Estimates for ideal, clean interfaces

[ML-estimated r2SCAN+rVV10] R-3m As(0001) on P-3m1 MgBr2(0001) (remark: this method failed a lab check: work of separation): work of interfacial separation = 0.26 J/m^2
[ML-estimated r2SCAN+rVV10] Be(10-10) [P6_3/mmc] grown on TiC(100) [Fm-3m]: work of interfacial separation = 2.6 J/m^2
[ML-estimated r2SCAN+rVV10] Bi(0001) on CdF2(110) (fluorite structure) (remark: this method failed a lab check: a work of adhesion's change between two substrates): work of separation (WoS) = 0.48 J/m^2
[ML-estimated r2SCAN+rVV10] LaCuOSe(101) [P4/nmm] grown on Y6WO12(11-20) [R-3]: work of interfacial separation = 1.03 J/m^2